ordered Mg0.5Zn0.5Se (Pmn21), antimony atom occupying a selenium lattice site | ML-r2SCAN+rVV10, against HSE06's band edges | defect's deepest level, from the nearer band edge: 1.33 eV
CaNbO4 (P-1), tungsten atom occupying a niobium lattice site | ML-r2SCAN, against HSE06's band edges | defect's deepest level, from the nearer band edge: 1.44 eV
ordered In0.5Ga0.5Sb (P-4m2), interstitial iridium atom | ML-r2SCAN+rVV10, against HSE06's band edges | defect's deepest level, from the nearer band edge: 0.117 eV
Ni2SnO4 (C2/m), technetium atom occupying a tin lattice site | ML-r2SCAN, against HSE06's band edges | defect's deepest level, from the nearer band edge: 1.10 eV
LiPb3SiSe4I3 (P63), zinc atom occupying a selenium lattice site | ML-r2SCAN, against HSE06's band edges | defect's deepest level, from the nearer band edge: 1.17 eV
Mg9W12(OH)2S24I16 (P3), phosphorus atom occupying a sulfur lattice site | ML-r2SCAN+rVV10, against HSE06's band edges | defect's deepest level, from the nearer band edge: 0.52 eV
BaTa6O16 (Amm2), tungsten atom occupying a tantalum lattice site | ML-r2SCAN, against HSE06's band edges | defect's deepest level, from the nearer band edge: 0.94 eV
HgCd2S3 (Cc), copper atom occupying a cadmium lattice site | ML-r2SCAN+rVV10, against HSE06's band edges | defect's deepest level, from the nearer band edge: 0.66 eV
HgSe (P3221), Na on Hg's site | ML-r2SCAN+rVV10, against HSE06's band edges | defect's deepest level, from the nearer band edge: 0.305 eV
In2BaPdO6 (P21/c), nitrogen atom occupying an oxygen lattice site | ML-r2SCAN, against HSE06's band edges | defect's deepest level, from the nearer band edge: 1.13 eV
Hf2ON2 (P1), interstitial phosphorus atom | ML-r2SCAN, against HSE06's band edges | defect's deepest level, from the nearer band edge: 1.32 eV
AlN (aluminum nitride) (F-43m), phosphorus atom occupying an aluminum lattice site | ML-r2SCAN, against HSE06's band edges | defect's deepest level, from the nearer band edge: 1.26 eV
MoN2 (P-6m2), Se on N's site | ML-r2SCAN, against HSE06's band edges | defect's deepest level, from the nearer band edge: 0.280 eV
K2PbSnBr2Cl4 (P21/c), sulfur atom occupying a chlorine lattice site | ML-r2SCAN+rVV10, against HSE06's band edges | defect's deepest level, from the nearer band edge: 0.483 eV
CoSb2 (cobalt diantimonide) (Pbca), germanium atom occupying an antimony lattice site | ML-r2SCAN, against HSE06's band edges | defect's deepest level, from the nearer band edge: 0.102 eV
MgSe (P63/mmc), In on Mg's site | ML-r2SCAN+rVV10, against HSE06's band edges | defect's deepest level, from the nearer band edge: 0.81 eV